Output of a DFT surrogate for known or invented materials:

| Crystal | Space group | Theory | Formation enthalpy [eV/atom] |
|---|---|---|---|
| Al$_{4}$GeO$_{8}$ | P-1, no. 2 | ML-r2SCAN+rVV10 | -3.02 |